Sr3PdAl10O20 (strontium palladium aluminum oxide) in C2/m, #12, neutral Sr vacancy (V_Sr), strontium chemical potential at its upper limit | ML-DFT-r2SCAN | defect formation energy: 9.94 eV
NaAlSe2 (sodium aluminum selenide) in I-42d, #122, neutral Na vacancy (V_Na), sodium chemical potential at its upper limit | ML-r2SCAN+rVV10 | defect formation energy: 3.20 eV
La7Cu16AuO32 (lanthanum copper gold oxide) in P1, #1, neutral O vacancy (V_O), oxygen chemical potential at its upper limit | ML-DFT-r2SCAN | defect formation energy: 0.90 eV
Sr2PrSbO6 in P2_1/c, #14, neutral O vacancy (V_O), oxygen chemical potential at its upper limit | ML-DFT-HSE06 | defect formation energy: 4.55 eV
ZrSnSiO6 in P2/c, neutral O vacancy, O-rich | ML-DFT-r2SCAN | defect formation energy: 4.46 eV
LaY2Ti7Ni2B2N11 in P4mm, #99, neutral Ni vacancy (V_Ni), nickel chemical potential at its upper limit | ML-DFT-r2SCAN | defect formation energy: 0.62 eV
Hf-Co-Al compound Hf6Co7Al16 in Fm-3m, #225, neutral Co vacancy (V_Co), cobalt chemical potential at its upper limit | ML-DFT-r2SCAN | defect formation energy: 1.53 eV
MgGe7S8 in R3m, #160, neutral Mg vacancy (V_Mg), magnesium chemical potential at its upper limit | ML-r2SCAN+rVV10 | defect formation energy: 3.59 eV
La-Pd-Cu compound LaPdCu in Pnma, #62, neutral Pd vacancy (V_Pd), palladium chemical potential at its upper limit | ML-DFT-r2SCAN | defect formation energy: 1.77 eV
Hf-Zn compound HfZn2 in I4_1/amd, #141, neutral Zn vacancy (V_Zn), zinc chemical potential at its upper limit | ML-DFT-r2SCAN | defect formation energy: 1.68 eV
Ba3LaNb3O12 (barium lanthanum niobium oxide) in R3, #146, neutral O vacancy (V_O), oxygen chemical potential at its upper limit | ML-DFT-r2SCAN | defect formation energy: 6.06 eV
BaZn(CO3)2 in R-3, #148, neutral Zn vacancy (V_Zn), zinc chemical potential at its upper limit | ML-DFT-r2SCAN | defect formation energy: 6.43 eV